Surrogate-model predictions

surrogate r2SCAN+rVV10 predicts that I4/mmm TiGa3(101) on P42/mnm CoF2(101) (remark: this method failed a lab check: work of separation) has a work of separation of 1.34 J m⁻².
surrogate r2SCAN+rVV10 gives Co$_{2}$B(101)/NiSi(001) a work of separation of 4.31 J m⁻².
surrogate r2SCAN+rVV10 predicts that Pm-3m NiAl(110) on R-3 CaSnO3(01-12) (remark: this method failed a lab check: work of separation) has a work of separation of 1.37 J m⁻².
surrogate r2SCAN+rVV10 predicts that PtCoO$_{2}$(0001)/NiS(11$\bar{2}$0) has a work of separation of 3.65 J m⁻².
surrogate r2SCAN+rVV10 gives P-43m Cu3NbSe4(110) on Pnma LaLuO3(100) a work of separation of 0.99 J m⁻².
surrogate r2SCAN+rVV10 gives V$_{3}$S(110)/Be(0001) a work of separation of 2.99 J m⁻².
surrogate r2SCAN+rVV10 gives YIr$_{2}$(100)/TbAs(100) a work of separation of 2.42 J m⁻².
surrogate r2SCAN+rVV10 predicts that Ni(111)/ScAl$_{3}$(100) has a work of separation of 4.28 J m⁻².
surrogate r2SCAN+rVV10 predicts that the HfGeO$_{4}$(001) (scheelite type)–Pb(111) interface (remark: this method failed a lab check: a work of adhesion's change between two substrates) has a work of separation of 0.47 J m⁻².
surrogate r2SCAN+rVV10 gives the SrMoO$_{4}$(001) (scheelite type)–Al(111) interface (remark: this method failed a lab check: a work of adhesion's change between two substrates) a work of separation of 0.73 J m⁻².
surrogate r2SCAN+rVV10 gives Fd-3m Pd13Te3(100) on P63/mmc Be(10-11) a work of separation of 3.5 J m⁻².
surrogate r2SCAN+rVV10 gives Pnma TiSi(001) on Fm-3m Ag(100) a work of separation of 2.02 J m⁻².
surrogate r2SCAN+rVV10 predicts that NdHg(111)/Na$_{3}$Sb(0001) (remark: this method failed a lab check: work of separation) has a work of separation of 1.15 J m⁻².
surrogate r2SCAN+rVV10 predicts that cubic GeTe(110)/SrO$_{2}$(001) has a work of separation of 0.37 J m⁻².
surrogate r2SCAN+rVV10 gives the B-terminated W$_{2}$B(001) (CuAl2 type)–NiAl(110) interface (remark: this method has passed no lab check, and failed one on pairs that react) a work of separation of 3.57 J m⁻².
surrogate r2SCAN+rVV10 gives Sr(001) on Nb-ended Nb2AlC(0001) (211 MAX structure) (remark: this method has passed no lab check, and failed one on pairs that react) a work of separation of 1.9 J m⁻².